ML estimates (not simulated directly).

According to ML-r²SCAN+D3, amorphous Ge46Si5Te25Se24 (remark: a learned potential made the glass) has a predicted gap without tail states of 1.20 eV.
At the ML-r²SCAN level, ZrMn6Si3Ge3 in P-3m1, #164 shows a bulk modulus of 134 GPa.
According to ML-r²SCAN, Ga/Sc site exchange in Sc2GaN in P63/mmc, #194 (charge: 0) has an energy to exchange two nearby atoms of 3.97 eV.
According to ML-HSE06 + SOC, the AlAs0.5Sb0.5–GaAs0.625P0.375 heterointerface on In0.5Ga0.5As(001) (remark: this method failed a lab check) has a hole barrier from the first layer into the second of -0.12 eV.
According to ML-r²SCAN, a-ZrO2 with a NbY overlayer, with 7 O/nm² at the interface (remark: a learned potential made the glass; this method failed a lab check) has an effective work function of 3.50 eV.
At the ML-r²SCAN+rVV10 with HSE06 band edges level, Zn(0001) deposited on DyCl3(001) (remark: this method failed a lab check; 4f levels left out) shows an electron barrier of 0.37 eV.
At the ML model of a learned potential level, non-crystalline Te65As21Ga14 shows a density of 5.37 g/cm³.
According to ML-r²SCAN, ZnSnNP in I212121, #24 (at 300 K) has an isotopically pure lattice thermal conductivity of 29.8 W/(m K).